Estimates, from a fitted model

Columns: ML-estimated heat conductivity [W/(m K)]; ML-estimated bulk modulus B [GPa]
LiEuPS3, 1.47 36.9
Mn₁.₇₈Sn₀.₂₂N₂, 11.4 149
RbV₃HgO₉, 1.23 47.5
KTiFeO₄, 2.98 69
AlSe (aluminium monoselenide), 14.3 30.1
CrAs₂ (chromium diarsenide), 6.4 121
CdGeP₁.₆Sb₀.₄, 3.82 72
KCaCl3, 1.88 23.7
Sc0.07Al0.93N, 15.9 196
Cu₅SO₈, 2.86 80
NiIrPtSe₄, 1.81 87
NaCdP, 2.43 46.3
I4/mmm RbFe₂Te₂, 1.15 27.2
Cs₀.₇₅FRb₀.₂₅, 0.69 26.2
CsZr₀.₆₂W₁.₃₈O₆, 1.55 67
Cu0.45Ag0.5In0.98Fe0.02Te2, 1.63 38.8
KIn5S8, 1.66 49.1
CeCu₂P₂, 2.56 96
R3̄ GaTe₃Si, 1.06 33.5
Pnma BeAl1.97Cr0.03O4, 26.9 242
AgGa5O8, 5.6 167
HYO₂, 4.89 103
Sc₀.₄₇Yb₁.₅₃Si₂O₇, 3.87 156
LaPSe₄, 1.22 37.0